Approximate values from a learned model for known or invented materials (not first-principles results):

ML-r2SCAN+rVV10 run on bilayer VAgP2Se6 (remark: this method failed a lab check) finished: work of adhesion (W_ad) = 0.263 J m⁻²